Estimates, from a fitted model

For each compound: ML-estimated fusion temperature [K]; ML-estimated room-temperature thermal conductivity [W/(m K)]; ML-estimated highest optical phonon frequency [cm⁻¹]; ML-estimated θ_D [K]; ML-estimated modulus of rigidity [gigapascals]
K₃GdBr₆: 949 0.84 190 149 7.2
Pr5In4Pd2: 1310 5.8 165 209 27.7
Cu₈Ge: 1176 85 236 331 47.8
In₂Yb: 1262 9.9 152 209 30.0
Rb2GdBr5: 912 0.70 178 135 7.1
CaAs₂O₄: 938 2.58 806 315 22.6
MnNi₅: 1631 74 293 443 83
Ce₂Fe₂Ni₈RhPb₃: 1220 11.1 255 228 39.2
Na₂CdTe₂: 1003 0.77 177 160 9.5
ZrGe (Cmcm): 2218 19.8 267 410 74
ClO: 157 2.28 908 151 4.23
Pr2Pd7O12: 1638 4.70 612 375 59
ZnBBr₅: 399 0.85 728 135 6.4
Pb2Pt: 908 23.9 118 149 22.1
Ce₂N₃: 1970 5.9 677 371 64
ErSi₂: 1668 27.8 406 330 41.6
Ca6CuRh2: 888 20.4 213 237 16.2
Sm4Nb10Al21 (C2/m): 1859 19.3 380 449 80
BiP: 775 7.7 276 184 22.7
La₂CdS₂: 1734 12.0 258 242 30.3
CsBaClF2: 1152 1.13 278 205 14.5
Dy₃Al₅O₁₂: 2236 9.2 873 640 111
Ce4Re2Rh9: 1591 8.9 262 191 42.0
Al₂Ni: 1486 91 328 491 55
Cs₃SbBr₆: 799 0.292 176 110 5.4
Li₄ZnN₂: 1186 5.1 728 618 50
TbGa₁₂: 668 24.8 239 276 34.0
HoSe₀.₉₉O₀.₀₁ (Fm3̄m): 2421 17.8 197 220 37.3
SmOs₄In₁₂: 1391 6.9 222 242 51
Nd₂₆Ru₈Mg₉: 977 0.84 225 181 18.7
NdY: 1357 11.7 129 185 18.7
PbI₄ (Pbca): 512 0.492 159 96.9 5.8